Ni2ZrO4 (space group Fd-3m, No. 227), (100) face, from the bulk band edges; ML-r2SCAN+U; ionization energy: 6.5 eV
TiTeO3 (space group P21/c, No. 14), (10-1) face, from the bulk band edges; ML-HSE06 hybrid DFT; ionization energy: 5.7 eV
Bi4Al7CrO18 (space group P2), (110) surface, from the bulk band edges; ML-r2SCAN+U; ionization energy: 5.8 eV
Fe2SiO4 (space group Fddd), (001) surface, from the bulk band edges; ML-HSE06 hybrid DFT; ionization energy: 5.8 eV
CuInSiTe4 (space group I-4), (112) surface, from the bulk band edges; ML-r2SCAN+rVV10; ionization energy: 5.3 eV
Mg3TiO5 (space group Pbam, No. 55), (211) face, from the bulk band edges; ML-HSE06 hybrid DFT; ionization energy: 7.1 eV
Tm2O2Te (space group I4/mmm, No. 139), (001) face, from the bulk band edges; ML-r2SCAN meta-GGA (remark: 4f levels left out); ionization energy: 6.1 eV
KCaSCl (space group Pnma, No. 62), (001) face, from the bulk band edges; ML-HSE06 hybrid DFT; ionization energy: 5.5 eV
C6H8N2O2S2 (space group P21/c), (011) surface, from the bulk band edges; ML-HSE06 hybrid DFT; ionization energy: 6.2 eV
Na2SiO3 (space group P212121, No. 19), (011) face, from the bulk band edges; ML-r2SCAN meta-GGA; ionization energy: 5.0 eV
CaTh(PO4)2 (space group Pc, No. 7), (010) face, from the bulk band edges; ML-r2SCAN meta-GGA; ionization energy: 7.8 eV
changchengite (BiIrS), (100) face, from the bulk band edges; ML-HSE06 hybrid DFT; ionization energy: 5.2 eV
CaYAgSe2S (space group Cmcm, No. 63), (011) face, from the bulk band edges; ML-HSE06 hybrid DFT; ionization energy: 6.1 eV
Mg6GdRh(BO3)6 (space group R-3, No. 148), (0001) face, from the bulk band edges; ML-HSE06 hybrid DFT; ionization energy: 7.1 eV
Cu2Zn2O3 (space group C2, No. 5), (13-1) face, from the bulk band edges; ML-r2SCAN meta-GGA; ionization energy: 4.9 eV
C16H14S2O4Hf (space group C2/c, No. 15), (110) face, from the bulk band edges; ML-r2SCAN+rVV10; ionization energy: 5.4 eV